These calculated values have been blurred a little, so none is exact.

According to approximate r2SCAN, the most negative segregation energy for Ta in W at 650 K equals -0.20 eV.
The approximate HSE06 number for the three-dimensional migration energy of Ni migration by the interstitial mechanism in BN (F-43m, zinc-blende, charge +2, unpaired electrons: 2) is 2.02 eV.
Within approximate HSE06, the three-dimensional migration energy for interstitial Hf diffusion in 3C-silicon carbide (charge state +4) comes to about 2.24 eV.
The table lists the approximate r2SCAN three-dimensional migration energy for interstitial Br diffusion in zinc-blende aluminum arsenide (charge state -1) as 0.63 eV.
System: Li on Ga's site next to Zn on Ga's site in beta-Ga2O3 (C2/m); functional: approximate HSE06; ε(2-/3-) − E_v: 2.0 eV.
Density functional theory with approximate HSE06 puts the ε(-/2-) − E_v for a Zr–F defect pair (ZrY–FO) in cubic yttria at about 5.2 eV.
The ΔSBH for electrons obtained with approximate r2SCAN (Ansatz, on VASP's structure) for As replacing Si in atomic layer 3 of the interface between amorphous Ti0.50(Si,Ge)0.50 and Si0.5Ge0.5 (site 2, coordinated to 2 Ge and 2 Si, wide sample 10) is about -0.35 eV.
